Approximate values from a learned model (not first-principles results).

* amorphous SiO2/HfO2 with an oxide layer of 50% Ac and 50% Pr: ML-r²SCAN (remark: a learned potential made the glass; this method failed a lab check; the HfO2 is largely crystalline) V_th shift -0.619 V
* (1 0 -1) Sc3SBi2 surface (C2/m, #12): ML-r²SCAN+rVV10 γ_surf 0.60 J m⁻²
* Zr2Cu on Ga2AsSb(110): ML-r²SCAN interfacial energy σ -0.73 J m⁻²
* AlInZnO4 (R3m, #160), neutral oxygen monovacancy, O-rich conditions: ML-r²SCAN formation energy 4.76 eV
* Ag3Ni2Ga4Zr6 (P31m, #157), interchange of one Zr atom and one Ag atom, charge: 0: ML-r²SCAN energy cost of swapping two nearby atoms 1.55 eV
* (0 1 0) ZnHg2S3 surface (Cmc21, #36): ML-r²SCAN+rVV10 γ_surf 0.39 J m⁻²
* a-In2O3-HfO2-GeO2 (29.9 mol% In2O3 and 20.8 mol% GeO2, balance HfO2): ML-r²SCAN+rVV10 (remark: a learned potential made the glass) formation energy -2.55 eV/atom
* GaBeKF6 (P312, #149): ML-r²SCAN shear modulus 17.2 GPa